Surrogate-model predictions for real and hypothetical materials (not simulated directly):

compound; method; remark; work of separation [J/m²]
hexagonal Ti(101̄1) on tetragonal Mo₂B(001); ML-r2SCAN+rVV10; this method failed a lab check; 5.6
orthorhombic TiGe₂(111) on orthorhombic TiSi(110); ML-r2SCAN+rVV10; this method failed a lab check; 2.3
monoclinic Pb₂O₃(100) on tetragonal Sr₂ZnN₂(001); ML-r2SCAN+rVV10; this method failed a lab check; 1.1
tetragonal AlGaAs₂(100) [zincblende (110)] on tetragonal AlGaAs₂(112) [zincblende (110)]; ML-r2SCAN+rVV10; this method failed a lab check; 2.1
trigonal Sb₂Te(0001) on chalcopyrite AgGaTe₂(110), lattice match 2; ML-r2SCAN+rVV10; this method failed a lab check; 0.3
P6/mmm YCu5(10-10) on Fm-3m Cu(110); ML-r2SCAN+rVV10; this method failed a lab check; 3.3
cubic NaCl(100) on orthorhombic Ir₂Si(100), lattice match 3; ML-r2SCAN+rVV10; this method failed a lab check; 0.8
orthorhombic PtSi(011) on hexagonal Hf(0001), lattice match 2; ML-r2SCAN+rVV10; this method failed a lab check; 3.9
rhombohedral CuRhO₂(011̄2) on cubic AlAs(110); ML-r2SCAN+rVV10; this method failed a lab check; 1.6
Fm-3m Rh(100) on Cmce LaOS(110); ML-r2SCAN+rVV10; this method failed a lab check; 1.7
Pm-3m Ca3PN(100) on P2/c ScNbO4(11-1); ML-r2SCAN+rVV10; this method failed a lab check; 1.6
Pnma GeSe(100) on P63/mmc Lu(10-11); ML-r2SCAN+rVV10; this method failed a lab check; 2.6
cubic PbSe(100) on marcasite-type OsSb₂(110); ML-r2SCAN+rVV10; this method failed a lab check; 0.6
tetragonal WSi₂(110) on tetragonal ZnSnAs₂(100); ML-r2SCAN+rVV10; this method failed a lab check; 1.6
CsCl-type PrCd(110) on cubic CdTe(110); ML-r2SCAN+rVV10; this method failed a lab check; 1.3
I41/amd Sn(110) on P4/nmm LaOCl(001); ML-r2SCAN+rVV10; this method failed a lab check; 0.3
cubic LaB₆(111) on tetragonal FePt(101); ML-r2SCAN+rVV10; this method failed a lab check; 2.7
rhombohedral MgB₉N(101̄1) on monoclinic PrNbO₄(221̄); ML-r2SCAN+rVV10; this method failed a lab check; 2.1
tetragonal ZrSiSe(001) on γ-Bi₂MoO₆(110); ML-r2SCAN+rVV10; this method failed a lab check; 0.3
hexagonal FeSn(0001) on trigonal HfS₂(0001); ML-r2SCAN+rVV10; this method failed a lab check; 0.8
fcc Co(111) on tetragonal Ca₃BN₃(110); ML-r2SCAN+rVV10; this method failed a lab check; 1.6
orthorhombic YCuS₂(001) on trigonal Ge₂As₂Te₅(0001); ML-r2SCAN+rVV10; this method failed a lab check; 0.3
hexagonal V₂AlC(0001) on hexagonal Mg(101̄1), lattice match 3; ML-r2SCAN+rVV10; this method failed a lab check; 3.0
fcc Ac(110) on CsCl-type NdHg(111); ML-r2SCAN+rVV10; this method failed a lab check; 1.7
trigonal ZrSe₂(0001) on MAX-phase V₂GaC(0001); ML-r2SCAN+rVV10; this method failed a lab check; 2.1
P-4m2 CdZnTe2(100) [zincblende (110)] on I41md NbAs(001); ML-r2SCAN+rVV10; this method failed a lab check; 2.3
P63/mmc Er(0001) on Pm-3m YMg(100); ML-r2SCAN+rVV10; this method failed a lab check; 2.1
cubic MgSe₂(110) on rhombohedral NaTmS₂(101̄4); ML-r2SCAN+rVV10; this method failed a lab check; 0.6
cubic TiPtGe(110) on tetragonal SrS₂(112); ML-r2SCAN+rVV10; this method failed a lab check; 2.1
orthorhombic KNbO₃(100) on hexagonal SrPd₅(101̄0); ML-r2SCAN+rVV10; this method failed a lab check; 1.2
cubic LiCl(100) on orthorhombic BiFeO₃(100); ML-r2SCAN+rVV10; this method failed a lab check; 0.7
F-43m InSb(110) on C2/m Sr2Ru3O10(100); ML-r2SCAN+rVV10; this method failed a lab check; 1.1